Crystal  Theory  Remark  θc [deg]
TaSi2(10−11) (C40 type)–Ni(001) interface  ML-r²SCAN+rVV10  this method failed a lab check  57
LiF(001) (rock salt type)–CuZn(110) interface  ML-r²SCAN+rVV10  this method failed a lab check  143
BaWO4(001) (scheelite type)–RuAl(110) interface  ML-r²SCAN+rVV10  this method failed a lab check  134
NiGe(210) (MnP type)–Pd(111) interface  ML-r²SCAN+rVV10  this method failed a lab check  43
Ti-terminated PbTiO3(100) (tetragonal perovskite type)–Ca(111) interface  ML-r²SCAN+rVV10  this method failed a lab check  0
BiOCl(001) (matlockite type)–Mo(110) interface  ML-r²SCAN+rVV10  this method failed a lab check  141
N-terminated Ti3AlN(111) (antiperovskite type)–RuAl(110) interface  ML-r²SCAN+rVV10  this method failed a lab check  60
Sr2TiO4(001) (K2NiF4 type)–CoAl(110) interface  ML-r²SCAN+rVV10  this method failed a lab check  128
Co-terminated CoSi(111) (FeSi type)–Pd(111) interface  ML-r²SCAN+rVV10  this method failed a lab check  5
Re(0001) on C(110) (diamond structure)  ML-r²SCAN+rVV10  this method failed a lab check  50
Mo2C(101) (ζ-Fe2N type)–Bi(0001) interface  ML-r²SCAN+rVV10  this method failed a lab check  0
Ti-terminated Ti5Si3(10−11) (Mn5Si3 type)–Pb(001) interface  ML-r²SCAN+rVV10  this method failed a lab check  0
Pt-terminated PtCoO2(0001) (delafossite type)–Li(110) interface  ML-r²SCAN+rVV10  this method failed a lab check  0
In2O3(01−12) (corundum structure)–Re(0001) interface  ML-r²SCAN+rVV10  this method failed a lab check  105
Fe(110) on KMgF3(110) (cubic perovskite structure)  ML-r²SCAN+rVV10  this method failed a lab check  136
GeO2(110) (rutile structure)–Pd(001) interface  ML-r²SCAN+rVV10  this method failed a lab check  110
Tl(0001) on OsO2(110) (rutile structure)  ML-r²SCAN+rVV10  this method failed a lab check  1
Pt2Si(100) (ThH2 type)–Al(111) interface  ML-r²SCAN+rVV10  this method failed a lab check  1
CaTiO3(100) (orthorhombic perovskite type)–Al(111) interface  ML-r²SCAN+rVV10  this method failed a lab check  83
Nb(110) on HfGeO4(001) (scheelite structure)  ML-r²SCAN+rVV10  this method failed a lab check  87
Pb(111) on B-ended TiB2(0001) (aluminium diboride structure)  ML-r²SCAN+rVV10  this method failed a lab check  0
GaN(10−10) (wurtzite type)–TiN(001) interface  ML-r²SCAN+rVV10  this method failed a lab check  103
Pd2Si(0001) (Fe2P type)–Ag(001) interface  ML-r²SCAN+rVV10  this method failed a lab check  41
TiB(210) (FeB type)–K(110) interface  ML-r²SCAN+rVV10  this method failed a lab check  0
MoC(10−11) (tungsten carbide type)–Ir(001) interface  ML-r²SCAN+rVV10  this method failed a lab check  60
LaScO3(100) (orthorhombic perovskite type)–Cr(110) interface  ML-r²SCAN+rVV10  this method failed a lab check  110
TiO2-terminated SrTiO3(001) (cubic perovskite type)–Pb(001) interface  ML-r²SCAN+rVV10  this method failed a lab check  83
TiB(210) (FeB type)–TiN(001) interface  ML-r²SCAN+rVV10  this method failed a lab check  72
Ti2N(111) (anti-rutile type)–Pd(111) interface  ML-r²SCAN+rVV10  this method failed a lab check  4
Cu(001) on BaF2(110) (fluorite structure)  ML-r²SCAN+rVV10  this method failed a lab check  142
Ir(001) on BaF2(111) (fluorite structure)  ML-r²SCAN+rVV10  this method failed a lab check  144
V(110) on Li2O(111) (antifluorite structure)  ML-r²SCAN+rVV10  this method failed a lab check  138